| compound | symmetry | case | theory | remark | result |
|---|---|---|---|---|---|
| As1 Ru1 Ta1 | F-43m | arsenic-site tellurium, in the growth that favours it most | ML-r2SCAN with HSE06 band edges | further charges may be stable | E_form (E_F at midgap) 0.5 eV |
| sanbornite (BaSi2O5) | - | oxygen-site hydrogen, in the growth that favours it most | ML-r2SCAN with HSE06 band edges | further charges may be stable | E_form (E_F at midgap) 1.0 eV |
| Fe1 Se2 | Pnnm | selenium-site arsenic, in the growth that favours it most | ML-r2SCAN with HSE06 band edges | further charges may be stable | E_form (E_F at midgap) 0.6 eV |
| Cs1 F10 Y3 | Fm-3m | cesium-site barium, in the growth that favours it most | ML-r2SCAN with HSE06 band edges | further charges may be stable | E_form (E_F at midgap) -2.2 eV |
| Sc1 Se3 Si1 | R-3 | selenium-site rhodium, in the growth that favours it most | ML-r2SCAN+rVV10 with HSE06 band edges | further charges may be stable | E_form (E_F at midgap) 2.9 eV |
| Al2Te3 | I-42d | Te vacancy, in the growth that favours it most | ML-r2SCAN+rVV10 with HSE06 band edges | further charges may be stable | E_form (E_F at midgap) 1.8 eV |
| Ba1 Cd1 O12 P4 | P2_1/c | oxygen self-interstitial, in the growth that favours it most | ML-r2SCAN with HSE06 band edges | further charges may be stable | E_form (E_F at midgap) 2.2 eV |
| Au6 K1 Rb3 S5 | P31m | sulfur-site oxygen, in the growth that favours it most | ML-r2SCAN+rVV10 with HSE06 band edges | further charges may be stable | E_form (E_F at midgap) 1.1 eV |
| triclinic BiTaO4 | - | ruthenium in an interstitial position | an ML model of the study of a defect (r2SCAN, against HSE06's band edges) | further charges may be stable | defect formation energy for a midgap Fermi level, minimized over the allowed atomic chemical potentials 2.5 eV |
| As23 B24 Sb1 | P31m | hydrogen in an interstitial position | an ML model of the study of a defect (r2SCAN+rVV10, against HSE06's band edges) | further charges may be stable | defect formation energy for a midgap Fermi level, minimized over the allowed atomic chemical potentials 2.5 eV |
| C20H14 | P2_1 | hydrogen vacancy defect, in the growth that favours it most | ML-r2SCAN with HSE06 band edges | further charges may be stable | E_form (E_F at midgap) 1.7 eV |
| Ca3 O1 Si1 | Imma | calcium-site gallium, in the growth that favours it most | ML-r2SCAN with HSE06 band edges | further charges may be stable | E_form (E_F at midgap) 1.8 eV |
| Ge1 S2 | I-42d | germanium-site silver, in the growth that favours it most | ML-r2SCAN with HSE06 band edges | further charges may be stable | E_form (E_F at midgap) 1.9 eV |
| AlPS4 | P-42c | Mg on Al's site, in the growth that favours it most | ML-r2SCAN+rVV10 with HSE06 band edges | further charges may be stable | E_form (E_F at midgap) 0.7 eV |
| MgCd2ZnSe4 | I-4 | Li on Mg's site | an ML model of the study of a defect (r2SCAN+rVV10, against HSE06's band edges, with one trapped carrier's self-interaction removed) | further charges may be stable | defect formation energy for a midgap Fermi level, minimized over the allowed atomic chemical potentials 0.3 eV |
| I1 N1 Th1 | P4/nmm | thorium-site niobium, in the growth that favours it most | ML-r2SCAN+rVV10 with HSE06 band edges | further charges may be stable | E_form (E_F at midgap) 1.6 eV |
| Hg2 S4 Sn1 Zn1 | Pmn2_1 | tin-site palladium, in the growth that favours it most | ML-r2SCAN with HSE06 band edges | further charges may be stable | E_form (E_F at midgap) 1.4 eV |
| Hg1 Mn3 Se4 | Pmn2_1 | mercury-site erbium, in the growth that favours it most | ML-r2SCAN+rVV10 with HSE06 band edges | further charges may be stable | E_form (E_F at midgap) 1.0 eV |
| Bi1 O12 S3 Y1 | C2/c | oxygen-site chlorine, in the growth that favours it most | ML-r2SCAN with HSE06 band edges | further charges may be stable | E_form (E_F at midgap) 1.9 eV |
| Cu2CdSiTe2Se2 | Fmm2 | Mg on Cu's site, in the growth that favours it most | ML-r2SCAN+rVV10 with HSE06 band edges | further charges may be stable | E_form (E_F at midgap) 0.9 eV |
| Be4Te3S | P63mc | As on Te's site | an ML model of the study of a defect (r2SCAN, against HSE06's band edges, with one trapped carrier's self-interaction removed) | further charges may be stable | defect formation energy for a midgap Fermi level, minimized over the allowed atomic chemical potentials -0.1 eV |
| YNbO4 | I41/a | Yb on Y's site, in the growth that favours it most | ML-r2SCAN with HSE06 band edges | further charges may be stable | E_form (E_F at midgap) 0.1 eV |
| Ba1 F6 Sn1 | R-3 | barium-site potassium, in the growth that favours it most | ML-r2SCAN with HSE06 band edges | further charges may be stable | E_form (E_F at midgap) -0.7 eV |
| Ge1 Sn3 Te4 | R3m | hafnium in an interstitial position | an ML model of the study of a defect (r2SCAN+rVV10, against HSE06's band edges) | further charges may be stable | defect formation energy for a midgap Fermi level, minimized over the allowed atomic chemical potentials 3.1 eV |